Estimated by a model fitted to DFT

| compound | functional | remark | work per unit area to separate the interface into two free surfaces [J m-2] |
|---|---|---|---|
| LaH2(111)/CdGeAs2(110) interface | ML-r2SCAN+rVV10 | this method failed a lab check: work of separation | 1.67 |
| FeAl6(001)/Bi2O2S(110) interface | ML-r2SCAN+rVV10 | this method failed a lab check: work of separation | 1.93 |
| Pm-3m ScPt(110) on P21/c Ca3WO6(10-1) | ML-r2SCAN+rVV10 | this method failed a lab check: work of separation | 2.08 |
| LaOCl(001)/LiH(100) interface | ML-r2SCAN+rVV10 | - | 0.23 |
| AlTi4N3(0001)/V2C(110) interface | ML-r2SCAN+rVV10 | - | 4.52 |
| P63/mmc Dy(10-10) on Pm-3m ZrIr3(100) | ML-r2SCAN+rVV10 | - | 4.68 |
| LuPd(110)/NiCl2(0001) interface | ML-r2SCAN+rVV10 | this method failed a lab check: work of separation | 0.45 |
| TiC(100)/TlBr(110) interface | ML-r2SCAN+rVV10 | this method failed a lab check: work of separation | 0.51 |
| ScRh3(111)/Zr2N2S(0001) interface | ML-r2SCAN+rVV10 | this method failed a lab check: work of separation | 2.57 |
| BaAg5(11-21)/Sb(01-15) interface | ML-r2SCAN+rVV10 | - | 1.21 |
| Sb(0001)/BaMg2Bi2(0001) interface | ML-r2SCAN+rVV10 | this method failed a lab check: work of separation | 0.39 |
| NbPd3(101)/TaSb2(10-1) interface | ML-r2SCAN+rVV10 | - | 2.73 |